## AlCoGe in Pnma, orthorhombic
ML-r²SCAN results
rms Fermi velocity: 3.98 ×10⁵ m/s

## SnTaMg2 in P4/mmm, tetragonal
ML-r²SCAN results
rms Fermi velocity: 6.46 ×10⁵ m/s

## Nb2Hf3B6 in Cmmm, orthorhombic
ML-r²SCAN results
rms Fermi velocity: 5.23 ×10⁵ m/s

## Ba2Pd3Bi4 in I4/mmm
ML-r2SCAN+rVV10 results
rms Fermi velocity: 5.69 ×10⁵ m/s

## MgAu3Te4 in P-43m, cubic
ML-r2SCAN+rVV10 results
rms Fermi velocity: 5.16 ×10⁵ m/s

## ZrNiSe5 in Pmn21, orthorhombic
ML-r2SCAN+rVV10 results
rms Fermi velocity: 3.31 ×10⁵ m/s

## Pd2Cu15Al4Sr3 in Fddd, orthorhombic
ML-r²SCAN results
rms Fermi velocity: 5.35 ×10⁵ m/s

## GaHfNd in Pnma, orthorhombic
ML-r²SCAN results
rms Fermi velocity: 2.44 ×10⁵ m/s

## Ba2ZrCrP3Pd4 in P-1
ML-r²SCAN results
rms Fermi velocity: 2.63 ×10⁵ m/s

## VPdTe6 in P-1, triclinic
ML-r²SCAN results
rms Fermi velocity: 3.14 ×10⁵ m/s

## Ni3WTa4 in P4/mmm, tetragonal
ML-r²SCAN results
rms Fermi velocity: 3.64 ×10⁵ m/s

## AlAu4La in Cmmm, orthorhombic
ML-r²SCAN results
rms Fermi velocity: 7.46 ×10⁵ m/s

## Sc6Ge5Cu in Immm
ML-r²SCAN results
rms Fermi velocity: 3.84 ×10⁵ m/s

## Zn8AuAg4 in Pmm2, orthorhombic
ML-r²SCAN results
rms Fermi velocity: 10.5 ×10⁵ m/s

## Sr2GaSi in P21/m
ML-r²SCAN results
rms Fermi velocity: 3.23 ×10⁵ m/s

## Ba2Co2SbAs in P-6m2
ML-r2SCAN+rVV10 results
rms Fermi velocity: 2.92 ×10⁵ m/s